Within ML-r²SCAN, CdNaAs (#186) (temperature: 300) is found to have a directionally averaged lattice thermal conductivity κ_l at room temperature for a monoisotopic composition (Peierls–Boltzmann equation, r2SCAN) of 1.49 W/(m·K).